Compound & Space group & Functional & Estimated E_g [eV] \\
\hline
triclinic TlAsSe₃S & #1 & ML-hybrid DFT (HSE06) & 1.7 \\
monoclinic CaSr₃Ba₂S₆ & #12 & ML-hybrid DFT (HSE06) & 3.2 \\
cubic ordered Y₂MnSe₀.₅S₃.₅ & #215 & ML-DD-RSH-CAM with spin-orbit coupling & 3.2 \\
tetragonal PaBiSe₄ & #141 & ML-hybrid DFT (HSE06) & 1.5 \\